Machine-learning estimates, not calculations

P63/mmc NiSb(0001) on P21/m PbTi3O7(001); estimated r2SCAN+rVV10 (remark: this method failed a lab check: work of separation); separation work 1.82 J/m^2
VNi₃(001) on top of TaN(101̄0) [P6̄m2]; estimated r2SCAN+rVV10; separation work 3.78 J/m^2
NdCd(110) on top of HfH₂(112); estimated r2SCAN+rVV10; separation work 2.06 J/m^2
La(111)/zinc blende-structured SiC(110); estimated r2SCAN+rVV10 (remark: this method failed its lab check); ideal work of separation (W_sep) 2.95 J/m^2